These calculated values have been blurred a little, so none is exact

Calculations on a complex of a gallium atom occupying a silicon site and a Cr_i interstitial in silicon with approximate HSE06 yield a binding energy associated with Ga_Si(-1) + Cr_i(+1) → Ga_Si–Cr_i(0) of 0.44 eV.
With approximate HSE06, we obtain for the 1NN complex of Y occupying one Hf site with the Cu_i defect in monoclinic HfO2 (remark: the host may rearrange around Y_Hf(+1)) a binding energy (positive if they attract) (Fermi level at the host's own trapped hole's level) of 0.55 eV.
With approximate HSE06, we obtain for a nearest-neighbor pair of silicon substituting for aluminum and scandium replacing an aluminum atom in wurtzite AlN an energy released by the reaction Sc_Al(0) + Si_Al(+1) + e⁻ → Sc_Al–Si_Al(0) of 0.56 eV.
Calculations on the Ca-on-Zr substitution adjacent to the O vacancy in monoclinic ZrO2 [P21/c] with approximate HSE06 (remark: the host may rearrange around Ca_Zr(0)) yield a charge-neutral pair binding energy of 6.67 eV.
Calculations on substitutional Al on the Si sublattice paired with N in place of one O atom in hafnon, HfSiO4 with approximate HSE06 (remark: Al_Si–N_O(+6) has rearranged away from the named sites; Al_Si–N_O(+6) may not be converged; N_O(+5) may not be converged; the host may rearrange around N_O(+5)) yield a binding energy of the +6 complex of 4.56 eV.
Calculations on Si substituting for Ga next to the Si_As substitutional defect in zinc-blende GaAs [F-43m] with approximate HSE06 yield a binding energy (positive if they attract) (between neutral defects) of 2.04 eV.
Calculations on the nearest-neighbour configuration of the Ga-on-Hf substitution and substitutional Sc on the Hf site in HfZrO4 [Pc] (an ordered alloy) with approximate HSE06 (remark: Ga_Hf–Sc_Hf(-4) can rearrange into a lower defect; some electrons of Ga_Hf–Sc_Hf(-4) may be the host's own; the host may rearrange around Ga_Hf–Sc_Hf(-4); some electrons of Ga_Hf(-3) may be the host's own; the host may rearrange around Ga_Hf(-3)) yield a Fermi-level-dependent binding energy at the conduction band's bottom of -0.49 eV.
With approximate HSE06, we obtain for the N_O-N_O pair in quartz-type GeO2 a binding energy (positive if they attract) (Fermi level at the conduction band's bottom) of -0.39 eV.
With approximate HSE06, we obtain for Ge on Si's site next to a vacancy of Si in α-quartz SiO2 (remark: Ge_Si–v_Si(-1) may not be converged; Ge_Si–v_Si can rearrange into a lower defect) a complex binding energy for total charge -1 of 1.23 eV.
Calculations on F on O's site next to Sc on Mg's site in rock-salt MgO with approximate HSE06 yield a pair binding energy (F_O(+1) + Sc_Mg(0) → F_O–Sc_Mg(+1)) of 0.05 eV.
Calculations on Zn on Ga's site next to Zn on Ga's site in InGaZnO4 [P2/m] (an ordered alloy) with approximate HSE06 yield a binding energy of the -2 complex of -0.37 eV.
With approximate HSE06, we obtain for a complex of magnesium in place of one silicon atom and silicon at a carbon site in 4H-SiC an energy gain upon Mg_Si(-1) + Si_C(0) → Mg_Si–Si_C(-1) of 0.65 eV.
Calculations on Si at a site normally held by Al adjacent to Zr substituting for Al in α-Al2O3 with approximate HSE06 yield an energy released by the reaction Si_Al(+1) + Zr_Al(+1) → Si_Al–Zr_Al(+2) of -0.55 eV.
Calculations on a nearest-neighbor pair of Si in place of one B atom and a Be_B substitution in cubic BN with approximate HSE06 yield a fixed-charge binding energy (q = 0) of 1.08 eV.
Calculations on the nearest-neighbour pair of a single P atom replacing Ge and Sn occupying one Ge site in germanium with approximate HSE06 yield a binding energy (positive if they attract) (between neutral defects) of 0.23 eV.
With approximate HSE06, we obtain for a complex of an empty O lattice site and C substituting for O at nearest-neighbour separation in β-Ga2O3 [C2/m] (remark: C_O–v_O(+6) may not be converged; the host may rearrange around C_O–v_O(+6)) an association energy for C_O(+4) + v_O(+2) → C_O–v_O(+6) of -1.83 eV.